Estimates for ideal, clean interfaces

formula	method	remark	result
C15 NdMg₂(100)/cubic ZrC(100) junction	ML-estimated r²SCAN+rVV10	-	work of separation (WoS) 1.91 J/m²
W(110) bonded to ruthenium diboride-type RuB₂(110)	ML-estimated r²SCAN+rVV10	this method has passed no lab check, and failed one on pairs that react	interfacial cleavage energy 5.23 J/m²
trigonal Ta₂C(0001)/orthorhombic NdGaO₃(110) junction	ML-estimated r²SCAN+rVV10	this method failed a lab check: work of separation	work of separation (WoS) 2.55 J/m²
hexagonal Co(10-11)/orthorhombic BaPd(010) junction	ML-estimated r²SCAN+rVV10	-	work of separation (WoS) 1.78 J/m²
Fm-3m Cu(111) on I4/mmm La2BiO2(101)	ML-estimated r²SCAN+rVV10	-	work of separation (WoS) 1.55 J/m²
bcc Li(100)/marcasite-type OsSb₂(101) junction	ML-estimated r²SCAN+rVV10	this method failed a lab check: work of separation	work of separation (WoS) 2.08 J/m²
Fm-3m Rb2TeCl6(100) on I4/mmm SrO2(001)	ML-estimated r²SCAN+rVV10	-	work of separation (WoS) 0.19 J/m²
tetragonal Ta₃B₂(100)/cubic YNiBi(100) junction	ML-estimated r²SCAN+rVV10	this method failed a lab check: work of separation	work of separation (WoS) 3.44 J/m²
Fm-3m CeO2(110) on P42/mnm Bi2MgO6(110)	ML-estimated r²SCAN+rVV10	-	work of separation (WoS) 1.41 J/m²
bcc Li(110)/A15 Nb₃Au(100) junction	ML-estimated r²SCAN+rVV10	-	work of separation (WoS) 2.14 J/m²
trigonal HfTe₂(0001)/hexagonal MoC(10-10) junction	ML-estimated r²SCAN+rVV10	-	work of separation (WoS) 0.52 J/m²
hexagonal C(0001)/trigonal GeO₂(10-10) junction	ML-estimated r²SCAN+rVV10	this method failed a lab check: work of separation	work of separation (WoS) 0.3 J/m²
Im-3m Ta(100) on Pm-3m NbRh3(111)	ML-estimated r²SCAN+rVV10	-	work of separation (WoS) 4.86 J/m²
cubic LuRh₂(111)/cubic HfN(100) junction	ML-estimated r²SCAN+rVV10	-	work of separation (WoS) 3.52 J/m²
tetragonal NbAs(001)/pyrochlore Ca₂Ta₂O₇(100) junction	ML-estimated r²SCAN+rVV10	this method failed a lab check: work of separation	work of separation (WoS) 1.32 J/m²
Pm-3m Cu3Au(100) on Pnna GeAsSe(001)	ML-estimated r²SCAN+rVV10	this method failed a lab check: work of separation	work of separation (WoS) 1.07 J/m²